- Ag2Si2Sr3 in Immm, #71: ML-DFT-HSE06 estimated band gap 0.0 eV
- Ir12O23 in P1, #1: ML-DFT-HSE06 estimated band gap 0.1 eV
- HfRaSe3 in Pnma, #62: ML-DFT-HSE06 estimated band gap 1.2 eV
- Mg12P12SiSn2 in P42/nmc, #137: ML-DFT-HSE06 estimated band gap 1.5 eV
- Hf31O64Ti in P-42m, #111: ML-DFT-HSE06 estimated band gap 5.5 eV
- Ca13Al6Ge8F in C2/m: ML-DFT-HSE06 estimated band gap 0.0 eV
- Br9LiMn2Rb3 in P-3m1, #164: ML-DFT-HSE06 estimated band gap 0.0 eV
- Ca3Hf3N8W in Fmm2, #42: ML-DFT-HSE06 estimated band gap 1.7 eV
- ZrZn4TeO9 in C2: ML-DD-RSH-CAM estimated band gap 5.1 eV
- AlF2Np3O7 in Cmmm, #65: ML-DFT-HSE06 estimated band gap 2.3 eV
- AuF6Zn in P-1, #2: ML-DFT-HSE06 estimated band gap 2.3 eV
- Co4Ge2Lu in P42/mnm, #136: ML-DFT-HSE06 estimated band gap 0.0 eV
- PSbTeZn in Cc, #9: ML-evGW0 estimated band gap 1.1 eV
- Nd4Sc4Te7Se6 in C2/m: ML-DFT-HSE06 (remark: 4f levels left out) estimated band gap 0.9 eV
- Tl2WO3(TeO3) in P213: ML-DFT-HSE06 estimated band gap 4.2 eV
- Br4Na2Zn in Pnma, #62: ML-DFT-HSE06 estimated band gap 5.1 eV